{"compound": "NiP2O6", "space_group": "P-31m", "method": "ML-DFT (r2SCAN)", "vibrational Helmholtz free energy at 200 K [meV/atom]": 96.1}
{"compound": "Ge3Bi8As2Se18", "space_group": "P21", "method": "ML-r2SCAN+rVV10", "vibrational Helmholtz free energy at 200 K [meV/atom]": -15.9}
{"compound": "Ca8SnSb4", "space_group": "Fd-3m", "method": "ML-r2SCAN+rVV10", "vibrational Helmholtz free energy at 200 K [meV/atom]": -7.4}
{"compound": "Ni3WO6", "space_group": "Pa-3", "method": "ML-DFT (r2SCAN)", "vibrational Helmholtz free energy at 200 K [meV/atom]": 58.0}
{"compound": "Cu4OI2", "space_group": "C2/m", "method": "ML-DFT (r2SCAN)", "vibrational Helmholtz free energy at 200 K [meV/atom]": -5.5}
{"compound": "SbO(OH)", "space_group": "Pnma", "method": "ML-DFT (r2SCAN)", "vibrational Helmholtz free energy at 200 K [meV/atom]": 108.9}
{"compound": "CrSe2", "space_group": "P21/m", "method": "ML-r2SCAN+rVV10", "vibrational Helmholtz free energy at 200 K [meV/atom]": 7.9}
{"compound": "Cr(AsF4)F", "space_group": "C2/c", "method": "ML-r2SCAN+U", "vibrational Helmholtz free energy at 200 K [meV/atom]": 31.0}
{"compound": "Y4SiGeC2N4O8", "space_group": "P-1", "method": "ML-DFT (r2SCAN)", "vibrational Helmholtz free energy at 200 K [meV/atom]": 78.9}
{"compound": "KAuF4", "space_group": "I4/mcm", "method": "ML-DFT (r2SCAN)", "vibrational Helmholtz free energy at 200 K [meV/atom]": 21.1}
{"compound": "HfAs4S8", "space_group": "Cmmm", "method": "ML-DFT (r2SCAN)", "vibrational Helmholtz free energy at 200 K [meV/atom]": 12.5}
{"compound": "Mn3In2Cl8", "space_group": "C2/m", "method": "ML-r2SCAN+U+rVV10", "vibrational Helmholtz free energy at 200 K [meV/atom]": -7.9}
{"compound": "AgS2", "space_group": "I4/mcm", "method": "ML-r2SCAN+rVV10", "vibrational Helmholtz free energy at 200 K [meV/atom]": 4.1}
{"compound": "Ca3CdMnO6", "space_group": "R-3c", "method": "ML-r2SCAN+U", "vibrational Helmholtz free energy at 200 K [meV/atom]": 48.5}
{"compound": "Ca2K2P3", "space_group": "C2/m", "method": "ML-r2SCAN+rVV10", "vibrational Helmholtz free energy at 200 K [meV/atom]": 11.4}
{"compound": "BAl3N4", "space_group": "Pmn21", "method": "ML-DFT (r2SCAN)", "vibrational Helmholtz free energy at 200 K [meV/atom]": 106.6}
{"compound": "HgAsSe2", "space_group": "Pmc21", "method": "ML-r2SCAN+rVV10", "vibrational Helmholtz free energy at 200 K [meV/atom]": -19.8}
{"compound": "MgCeF6", "space_group": "R-3", "method": "ML-DFT (r2SCAN)", "vibrational Helmholtz free energy at 200 K [meV/atom]": 31.4}
{"compound": "CsRbSc6SiGeS14", "space_group": "I-4m2", "method": "ML-DFT (r2SCAN)", "vibrational Helmholtz free energy at 200 K [meV/atom]": 22.9}
{"compound": "CaTi4(PO4)6", "space_group": "R-3", "method": "ML-DFT (r2SCAN)", "vibrational Helmholtz free energy at 200 K [meV/atom]": 85.0}
{"compound": "DyH2Br", "space_group": "R-3m", "method": "ML-r2SCAN+rVV10", "vibrational Helmholtz free energy at 200 K [meV/atom]": 92.0}
{"compound": "Ca4SeS3", "space_group": "P4/mmm", "method": "ML-DFT (r2SCAN)", "vibrational Helmholtz free energy at 200 K [meV/atom]": 17.1}
{"compound": "SrAu2Bi", "space_group": "Fm-3m", "method": "ML-DFT (r2SCAN)", "vibrational Helmholtz free energy at 200 K [meV/atom]": -42.5}
{"compound": "VO(PO4)", "space_group": "Pnma", "method": "ML-DFT (r2SCAN)", "vibrational Helmholtz free energy at 200 K [meV/atom]": 85.7}
{"compound": "Na2MgGeO4", "space_group": "P21/c", "method": "ML-DFT (r2SCAN)", "vibrational Helmholtz free energy at 200 K [meV/atom]": 54.4}
{"compound": "As2SeTe2", "space_group": "P21/c", "method": "ML-r2SCAN+rVV10", "vibrational Helmholtz free energy at 200 K [meV/atom]": -12.8}
{"compound": "Sc3BeBi5", "space_group": "P63/mcm", "method": "ML-r2SCAN+rVV10", "vibrational Helmholtz free energy at 200 K [meV/atom]": -12.4}
{"compound": "NiCrO(PO4)", "space_group": "C2/c", "method": "ML-r2SCAN+U", "vibrational Helmholtz free energy at 200 K [meV/atom]": 82.3}
{"compound": "WPd3", "space_group": "P63/mmc", "method": "ML-DFT (r2SCAN)", "vibrational Helmholtz free energy at 200 K [meV/atom]": 3.1}
{"compound": "Ca2Ga2Te2S3", "space_group": "P-3m1", "method": "ML-r2SCAN+rVV10", "vibrational Helmholtz free energy at 200 K [meV/atom]": 8.6}
{"compound": "BaCu2SnS4", "space_group": "I222", "method": "ML-DFT (r2SCAN)", "vibrational Helmholtz free energy at 200 K [meV/atom]": 3.7}
{"compound": "Tl2CdSnTe4", "space_group": "I-42m", "method": "ML-r2SCAN+rVV10", "vibrational Helmholtz free energy at 200 K [meV/atom]": -37.8}